## Y₅ZrAg₂Sn₂Te₂As₈ [P3m1]
ML-DFT-HSE06 results
predicted band gap: 0.0 eV

## rhombohedral Sb₂TeSe₂ (0001)/rhombohedral Ba₂NF (011̄2), lattice match 2
ML-r²SCAN+rVV10 results
remark: this method failed a lab check
ideal work of separation (W_sep): 0.5 J m⁻²

## Ce₂Mn₂Si₃ [C2/m]
ML-DFT-PBEsol results
rigidity modulus: 66 GPa

## TaNiIr [C2/m], one tantalum and one iridium atom with their lattice sites swapped, charge: 0
ML-DFT-r2SCAN results
swap energy ΔE_swap for two nearby atoms: 1.3 eV

## Si (110) contacted by ScPt₃, with Li segregation
ML-r²SCAN with HSE06 band edges results
remark: this method failed a lab check
Φ_Bn: 0.6 eV

## C₃H₈N₄O₂ (101̄) [P2₁/c], from the bulk band edges
ML-DFT-r2SCAN results
E_vac − E_VBM: 6.0 eV

## HfTaMg (100) [Pnma]
ML-DFT-r2SCAN results
workfunction: 3.5 eV

## monolayer PbI₂/1T-TaSe₂
ML-r²SCAN+rVV10 with HSE06 band edges results
remark: this method failed a lab check
Φ_Bn: 0.7 eV

## ordered Mg₀.₂Zn₀.₈O [I4̄m2], neutral O-site vacancy (V_O), O-rich conditions
ML-r²SCAN+rVV10 results
energy of formation: 4.3 eV

## interface of In₀.₆₈₇₅Al₀.₁₂₅Ga₀.₁₈₇₅As with InAs₀.₁₂₅P₀.₈₇₅ grown on GaAs(001)
ML-HSE06 with spin–orbit coupling results
remark: this method failed a lab check
ΔE_v (In₀.₆₈₇₅Al₀.₁₂₅Ga₀.₁₈₇₅As relative to InAs₀.₁₂₅P₀.₈₇₅): 0.4 eV

## Ir₂Ga [P6₃/m], one gallium and one iridium atom with their lattice sites swapped, charge: 0
ML-DFT-r2SCAN results
swap energy ΔE_swap for two nearby atoms: 1.4 eV

## SrMgZnSb₂ [P3m1], Sb-site vacancy (V_Sb)
ML-DD-RSH-CAM results
remark: further charges may be stable
acceptor ionization energy (0/-1): 0.7 eV

## Mo₆O₁₁ [P1̄], neutral Mo-site vacancy (V_Mo), Mo-rich conditions
ML-r²SCAN+U results
energy of formation: 2.8 eV

## Zn₈Ti₇SnN₁₆ [P1]
ML-DD-r²SCANH with spin-orbit coupling results
predicted band gap: 3.6 eV

## C3H7NO [P-1]
ML-r²SCAN+rVV10 results
m_h*: 6 m_e

## Lu3O5(OH) [Pnma], (101) surface
ML-DFT-r2SCAN results
E_vac − E_VBM: 5.4 eV

## CaAlSiO4F [C2/c], Co on Al's site
ML-DD-RSH-CAM results
remark: further charges may be stable
(+1/0) defect level above the top of the valence band: 1.2 eV

## amorphous silver-selenium-sulfur (2 at.% Ag, 78 at.% Se and 20 at.% S)
ML-r²SCAN with HSE06's shift results
remark: a learned potential made the glass; this method failed a lab check
predicted optical band gap E_g from the Tauc plot: 1.4 eV

## TaNb₂Si₃ [I4₁/amd]
ML-DFT-r2SCAN results
predicted band gap: 0.0 eV

## ordered PtGe₀.₅Si₀.₅ [P2₁/c]
ML-DFT-r2SCAN results
predicted band gap: 0.0 eV

## ScYSe3 [Cmcm]
ML-r²SCAN+rVV10 results
electron band mass: 0.6 m_e

## Li₂BaGeSe₂S₂ [C2]
ML-DFT-r2SCAN results
electron band mass: 0.5 m_e

## MgBeTe₂ [R3m], calculated at 300 K
ML-r²SCAN+rVV10 results
isotope-pure lattice thermal conductivity (LTC): 19 W m-1 K-1

## ordered Sc₀.₂₅Ga₀.₇₅N [Cm], Mg substitutional on Ga (Mg_Ga)
ML-DFT-HSE06 results
remark: further charges may be stable
acceptor ionization energy (0/-1): 0.4 eV